AlAsSb (Sb fraction 0.375)/In₀.₃₁₂₅Al₀.₃₇₅Ga₀.₃₁₂₅Sb heterostructure grown on In₀.₇₅Al₀.₂₅As₀.₁₈₇₅P₀.₈₁₂₅(001)
functional: ML-HSE06 with spin–orbit coupling
remark: this method failed a lab check
conduction band offset E_c(In₀.₃₁₂₅Al₀.₃₇₅Ga₀.₃₁₂₅Sb) − E_c(AlAs₀.₆₂₅Sb₀.₃₇₅): 0.0 eV

InGaAs (In fraction 0.5)/GaAs heterostructure grown on GaAs(001)
functional: ML-HSE06 with spin–orbit coupling
remark: this method failed a lab check
conduction band offset E_c(GaAs) − E_c(In₀.₅Ga₀.₅As): 0.4 eV

InAlP (In fraction 0.75)/InAlAs (In fraction 0.875) heterostructure grown on InAs(001)
functional: ML-HSE06 with spin–orbit coupling
remark: this method failed a lab check
conduction band offset E_c(In₀.₈₇₅Al₀.₁₂₅As) − E_c(In₀.₇₅Al₀.₂₅P): -0.6 eV

In0.4375Ga0.5625As/AlAs0.5Sb0.5 on In0.375Al0.625As(001)
functional: ML-HSE06 with spin–orbit coupling
remark: this method failed a lab check
conduction band offset E_c(AlAs₀.₅Sb₀.₅) − E_c(In₀.₄₃₇₅Ga₀.₅₆₂₅As): 0.8 eV